Estimated by a model fitted to DFT

orthorhombic HfSi2(021)/hexagonal CrSb(0001) / ML-predicted r²SCAN+rVV10 / ideal work of separation (W_sep): 2.73 J m⁻²
orthorhombic TiSi(110)/CsCl-type YAg(100) / ML-predicted r²SCAN+rVV10 / ideal work of separation (W_sep): 2.87 J m⁻²
tetragonal TaO2(110)/cubic GaP(111)B / ML-predicted r²SCAN+rVV10 (remark: this method failed a lab check: work of separation) / ideal work of separation (W_sep): 0.75 J m⁻²
cubic BeSe(110)/TiO2(101) [I4_1/amd] / ML-predicted r²SCAN+rVV10 / ideal work of separation (W_sep): 1.19 J m⁻²
P6422 TaSi2(10-10) on Immm RbO(001) / ML-predicted r²SCAN+rVV10 (remark: this method failed a lab check: work of separation) / ideal work of separation (W_sep): 0.44 J m⁻²
Cu(001)/W-terminated WC(0001) (tungsten carbide structure) stack / ML-predicted r²SCAN+rVV10 (remark: this method has passed no lab check, and failed one on pairs that react) / separation work: 4.48 J m⁻²
cubic VN(100)/tetragonal BaMoO4(101) / ML-predicted r²SCAN+rVV10 (remark: this method failed a lab check: work of separation) / ideal work of separation (W_sep): 0.49 J m⁻²
face-centered cubic Pt(110)/orthorhombic LaInO3(110) / ML-predicted r²SCAN+rVV10 (remark: this method failed a lab check: work of separation) / ideal work of separation (W_sep): 1.7 J m⁻²
rhombohedral CaMgC2O6(10-14)/orthorhombic Na2PtO2(001) / ML-predicted r²SCAN+rVV10 / ideal work of separation (W_sep): 0.58 J m⁻²
tetragonal Mo5Si3(101)/orthorhombic MoGe2(001) / ML-predicted r²SCAN+rVV10 / ideal work of separation (W_sep): 3.76 J m⁻²
cubic LuS(100)/cubic Ge(100) / ML-predicted r²SCAN+rVV10 (remark: this method failed a lab check: work of separation) / ideal work of separation (W_sep): 1.46 J m⁻²
Fd-3m HfW2(110) on Pm-3m TlBr(110) / ML-predicted r²SCAN+rVV10 (remark: this method failed a lab check: work of separation) / ideal work of separation (W_sep): 1.63 J m⁻²
orthorhombic Mo2C(010)/trigonal Ti2O(10-10) / ML-predicted r²SCAN+rVV10 / ideal work of separation (W_sep): 5.27 J m⁻²
ilmenite-type CaSnO3(10-14)/tetragonal SrMoO4(001) / ML-predicted r²SCAN+rVV10 / ideal work of separation (W_sep): 1.1 J m⁻²
H-phase Ti2AlN(0001)/yellow TlI(010) / ML-predicted r²SCAN+rVV10 (remark: this method failed a lab check: work of separation) / ideal work of separation (W_sep): 1.28 J m⁻²
Fm-3m ErSb(100) on Pnma MoGe2(001) / ML-predicted r²SCAN+rVV10 / ideal work of separation (W_sep): 1.84 J m⁻²